| formula | space group | system | theory | electron effective mass [mₑ] |
|---|---|---|---|---|
| Bi4BrH32IO6Te24 | #2 | - | ML-r²SCAN+rVV10 | 0.68 |
| Co2HgSnSe4 | I-4 | - | ML-HSE06 with spin–orbit coupling | 0.33 |
| MnSe<sub>15</sub>O<sub>32</sub> | Cm | carriers: electrons | ML-HSE06 with spin-orbit coupling where it matters, over all directions | 11.2 |
| Ag<sub>9</sub>As<sub>3</sub>Se<sub>8</sub>O<sub>4</sub> | P-3m1 | - | ML-DFT (r2SCAN) | 0.226 |
| RbB4CN3 | Amm2 | - | ML-r²SCAN+rVV10 | 0.50 |
| OsO<sub>2</sub>F | C2/c | - | ML-r²SCAN+U | 0.69 |
| RbAgGeF<sub>6</sub> | P312 | - | ML-DFT (r2SCAN) | 0.64 |
| BeCSbP | I2<sub>1</sub>2<sub>1</sub>2<sub>1</sub> | - | ML-DFT (r2SCAN) | 0.35 |
| Rb3S2F | R-3c | - | ML-DFT (r2SCAN) | 0.64 |
| Rb<sub>2</sub>GdYTe<sub>4</sub> | P-3m1 | - | ML-r²SCAN+rVV10 | 0.63 |
| EuY2O4 | Pnma | - | ML-DFT (r2SCAN) | 0.82 |
| Cs<sub>2</sub>ZnSnSe<sub>4</sub> | I-42m | - | ML-r²SCAN+rVV10 | 0.47 |
| KNbSe<sub>3</sub> | P2<sub>1</sub>/c | - | ML-r²SCAN+rVV10 | 1.40 |
| ScSiAg6P3Se8 | Pmn21 | - | ML-DFT (r2SCAN) | 0.61 |
| Zn2CoSe3 | I-42d | - | ML-r²SCAN+rVV10 | 3.5 |
| K<sub>3</sub>(P<sub>2</sub>O<sub>7</sub>)<sub>2</sub> | P-1 | - | ML-DFT (r2SCAN) | 31 |
| CaSbF<sub>7</sub> | Imma | - | ML-DFT (r2SCAN) | 0.95 |
| Zr<sub>4</sub>Zn<sub>6</sub>Ge<sub>3</sub>Te<sub>2</sub>O<sub>18</sub> | P-1 | - | ML-DFT (r2SCAN) | 0.63 |
| K<sub>2</sub>HgAuH<sub>6</sub> | I4/mmm | - | ML-DFT (r2SCAN) | 0.41 |
| Ba<sub>3</sub>CaSi<sub>3</sub>As<sub>6</sub>S<sub>19</sub> | P2<sub>1</sub>2<sub>1</sub>2<sub>1</sub> | - | ML-r²SCAN+rVV10 | 1.87 |
| Bi<sub>4</sub>IrO<sub>9</sub> | P1 | - | ML-DFT (r2SCAN) | 2.40 |
| CrV<sub>2</sub>(SbO<sub>4</sub>)<sub>3</sub> | C2/c | - | ML-r²SCAN+U | 3.8 |
| Zn<sub>2</sub>In<sub>2</sub>Te<sub>5</sub> | C2 | - | ML-r²SCAN+rVV10 | 0.167 |
| Ag2SnGeSe4 | Pmn21 | - | ML-r²SCAN+rVV10 | 0.48 |